Machine-learning estimates, not calculations

Formula; Space group; System; Theory; Result
2H-WSe₂; -; nearest-neighbor Nb_W–Sc_W pair; ML-predicted HSE; binding energy of the complex ((Nb_W-Sc_W)′ from Nb_W′ + Sc_W×, positive means attraction) 0.07 eV
alpha-Al₂O₃; R3̄c, #167; nearest-neighbor Sn_Al–Va_O pair; ML-predicted HSE; binding energy of the complex (E_F at the VBM, positive means attraction) -0.83 eV
wurtzite AlN; P6₃mc, #186; nearest-neighbor B_Al–Ba_Al pair; ML-estimated HSE; binding energy of the complex (neutral pair from neutral constituents, positive means attraction) 1.21 eV
C; Fd-3m; Ag on C's site next to Si on C's site; ML-predicted HSE; binding energy of the complex ((Ag_C-Si_C)′′ from Ag_C′′ + Si_C×, positive means attraction) 0.15 eV
Ga1 In1 O4 Zn1; P2/m, #10; nearest-neighbor La_In–Re_In pair, ordered alloy structure; ML-HSE; binding energy of the complex ((La_In-Re_In)• from La_In× + Re_In•, positive means attraction) 0.22 eV
CuAu-I ordered In₀.₅Ga₀.₅As; -; nearest-neighbor Mg_Ga–Zn_In pair, ordered alloy structure; ML-predicted HSE; binding energy of the complex (E_F at the CBM, positive means attraction) -0.28 eV
zinc-blende GaAs; F4̄3m, #216; nearest-neighbor Ni_Ga–Sb_Ga pair; ML-HSE; binding energy of the complex (neutral pair from neutral constituents, positive means attraction) 1.65 eV
HfZrO4; Pc; Fe on Zr's site next to P on Hf's site, an ordered alloy; surrogate HSE; binding energy of the complex (E_F at midgap, positive means attraction) 0.39 eV
CaF2; Fm-3m; P on F's site next to interstitial Cu; ML-HSE; binding energy of the complex ((P_F-Cuᵢ)•• from P_F• + Cuᵢ•, positive means attraction) 0.82 eV
beta-Si₃N₄; -; nearest-neighbor B_Si–Liᵢ pair; ML-predicted HSE; binding energy of the complex ((B_Si-Liᵢ)′′ from B_Si′ + Liᵢ′, positive means attraction) -0.12 eV
zinc-blende Si₀.₅Ge₀.₅; F4̄3m, #216; nearest-neighbor Be_Si–Sb_Si pair, ordered alloy structure; ML-estimated HSE; binding energy of the complex (neutral pair from neutral constituents, positive means attraction) 1.71 eV
sphalerite-type CdTe; -; nearest-neighbor Ga_Cd–Sn_Cd pair; ML-estimated HSE; binding energy of the complex ((Ga_Cd-Sn_Cd)• from Ga_Cd• + Sn_Cd×, positive means attraction) 0.17 eV
2H-MoS₂; -; nearest-neighbor Te_S–Niᵢ pair; ML-HSE; binding energy of the complex ((Te_S-Niᵢ)• from Te_S× + Niᵢ•, positive means attraction) -0.04 eV
alpha-quartz SiO₂; P3₂21, #154; nearest-neighbor F_O–Kᵢ pair; estimated HSE; binding energy of the complex ((F_O-Kᵢ)•• from F_O• + Kᵢ•, positive means attraction) -0.86 eV
diamond cubic Si; -; nearest-neighbor Se_Si–Beᵢ pair; estimated HSE; binding energy of the complex ((Se_Si-Beᵢ)• from Se_Si• + Beᵢ×, positive means attraction) 0.79 eV
rutile SnO₂; P4₂/mnm, #136; nearest-neighbor Y_Sn–Cuᵢ pair; surrogate HSE; binding energy of the complex ((Y_Sn-Cuᵢ)•• from Y_Sn× + Cuᵢ••, positive means attraction) 1.15 eV